Surrogate-model predictions

- Au in Fm-3m, P migration by the vacancy mechanism, fcc, on Au's site, paired with a vacancy of Au: surrogate r²SCAN migration barrier 0.24 eV
- zinc-blende indium phosphide, migration of the Ni interstitial, q = +1: ML-predicted r²SCAN migration barrier 0.52 eV
- Y3Al5O12 in Ia-3d, C migration by the interstitial mechanism, garnet, charge 0: ML-r²SCAN migration barrier 1.38 eV
- diamond-cubic silicon, migration of the Au interstitial, q = -1: ML-estimated r²SCAN migration barrier 0.69 eV
- fcc iridium, Ir-vacancy-assisted migration of Ir-site P: ML-predicted r²SCAN migration barrier 1.65 eV
- wurtzite gallium nitride, N-vacancy-assisted migration of N-site P, q = +3: surrogate r²SCAN migration barrier 3 eV
- orthorhombic disilicon dinitride oxide, migration of the C interstitial, q = -2: surrogate r²SCAN migration barrier 2.18 eV
- rutile titanium dioxide, Ti-vacancy-assisted migration of Ti-site Be, q = -6: ML-r²SCAN migration barrier 1.48 eV
- monoclinic zirconia, migration of the Al interstitial, q = +3: surrogate r²SCAN migration barrier 2.21 eV
- wurtzite beryllium oxide, Be-vacancy-assisted migration of Be-site Y, q = -1: ML-estimated r²SCAN migration barrier 2.53 eV
- HfO2 in Pca21, N migration by the interstitial mechanism, polar orthorhombic, charge -1: estimated r²SCAN migration barrier 0.98 eV